These calculated values have been blurred a little, so none is exact.

This section concerns a Mg–Al defect pair (Mg(Si)–Al(Si)) in 4H-carborundum, whose lowest energy found relative to the nearest pair (charge -3, 4.36 Å apart) in approximate r2SCAN is about -0.10 eV.
Note on O on S's site next to a vacancy of W in 2H-WS2 (P63/mmc): lowest energy found relative to the nearest pair (charge 0, 4.6 Å apart) with approximate r2SCAN is 0.1 eV.
Result for a vacancy–Ga defect pair (v(In)–Ga(Zn)) in indium gallium zinc oxide (P2/m, #10, an ordered alloy) (remark: Ga_Zn–v_In can rearrange into a lower defect), approximate r2SCAN level, lowest energy found relative to the nearest pair (charge -2, 4.86 Å apart): about 0.26 eV.
With exchange and correlation described by approximate r2SCAN, the lowest energy found relative to the nearest pair (charge -2, 4.92 Å apart) for a Ti–C defect pair (Ti(Hf)–C(O)) in monoclinic hafnium(IV) oxide is about 0.52 eV.
Note that the approximate r2SCAN lowest energy found relative to the nearest pair (charge +2, 5.01 Å apart) for a Si–S defect pair (Si(Ga)–S(As)) in CuAu-I ordered InGaAs2 (P-4m2, #115, an ordered alloy) is -0.34 eV.
